Estimates for ideal, clean interfaces

- Bi (0001)/Si3N4 (0001) (β-silicon nitride structure) interface: ML-predicted r2SCAN+rVV10 (remark: this method failed its lab check) separation work 0.49 J m⁻²
- P63/mmc Be(10-10) on Cmcm TiSi2(001): ML-predicted r2SCAN+rVV10 ideal work of separation (W_sep) 2.62 J m⁻²
- CdO (100) with a rhombohedral BaTiO3 (11-20) overlayer: ML-predicted r2SCAN+rVV10 ideal work of separation (W_sep) 0.91 J m⁻²
- Ag2BaGeS4 (100) with an AlB2-type YSi2 (10-11) overlayer: ML-predicted r2SCAN+rVV10 (remark: this method failed a lab check: work of separation) ideal work of separation (W_sep) 0.83 J m⁻²
- LaCu2 (0001) with an Os (10-10) overlayer: ML-predicted r2SCAN+rVV10 ideal work of separation (W_sep) 3.94 J m⁻²
- Si (111) with a Bi2Te2Se (0001) overlayer: ML-predicted r2SCAN+rVV10 ideal work of separation (W_sep) 0.91 J m⁻²
- Pm-3m CoAl(100) on Pnma GaO2H(100): ML-predicted r2SCAN+rVV10 (remark: this method failed a lab check: work of separation) ideal work of separation (W_sep) 1.44 J m⁻²
- CdF2 (111) with a HfTe5 (010) overlayer: ML-predicted r2SCAN+rVV10 (remark: this method failed a lab check: work of separation) ideal work of separation (W_sep) 0.29 J m⁻²
- Na (110) with a Ni3C (01-12) overlayer: ML-predicted r2SCAN+rVV10 ideal work of separation (W_sep) 1.71 J m⁻²
- HoMg (100) with a Nb3Pt (100) overlayer: ML-predicted r2SCAN+rVV10 ideal work of separation (W_sep) 3.47 J m⁻²
- BaTiF6 (01-12) with a V3B2 (110) overlayer: ML-predicted r2SCAN+rVV10 (remark: this method failed a lab check: work of separation) ideal work of separation (W_sep) 1.23 J m⁻²
- Pt2Te3 (0001) with a Cu (110) overlayer: ML-predicted r2SCAN+rVV10 ideal work of separation (W_sep) 1.4 J m⁻²